* I4/m Zr5Te4(100) on Pm-3m LuMg(110): ML-r2SCAN+rVV10 contact potential difference Φ(film) − Φ(substrate) -0.32 eV
* Co2MgO6Zn2 in R-3, #148: ML-r2SCAN+U estimated volume deformation potential of the minimum direct band gap -0.99 eV
* CoP3Si3 in P1, #1: ML-r2SCAN shifted to the HSE06 gap refractive-index anisotropy at 589 nm 0.43
* In4IrPdY2 in Amm2, #38: ML-DFT (r2SCAN) speed of sound (transverse waves) 2.03 km/s
* HfLa3Mg15Mn12Sr12 in P4/mbm, #127: ML-DFT (r2SCAN) ε″ (interband, 0.5 eV) 74
* Ba6SbP3 in P21/m: ML-r2SCAN+rVV10 and r2SCAN mean energy of the longitudinal polar phonons 22.6 meV
* AuLa16Ni15Pt7 in Cm, #8: ML-DFT (r2SCAN) volume-normalised absorption cross-section of a small spherical particle in water over 700–1350 nm 4.90 μm²/μm³
* TaN(11-20) [P-6m2] grown on rhombohedral MoS2(0001): ML-r2SCAN+rVV10 interface dipole -0.21 eV
* Ag3OF5 in Pm: ML-r2SCAN+U shifted to the HSE06 gap maximum theoretical PV efficiency for a 0.5-micrometer-thick absorber (direct absorption only) 28.2 %
* AgBSe2 in Cc, #9, Br replacing Se (Br_Se), growth conditions most conducive to defect formation: ML-r2SCAN with HSE06 band edges (remark: further charges may be stable) formation energy at the VBM for charge state 0 2.28 eV
* Sn4TaZr in R3m, #160: ML-DFT (r2SCAN) binding energy per atom relative to free atoms (SOC included) 4.34 eV per atom
* Y(0001)/ZrO2(111) (baddeleyite structure) interface: ML-r2SCAN+rVV10 separation between the metal and substrate slabs 1.43 Å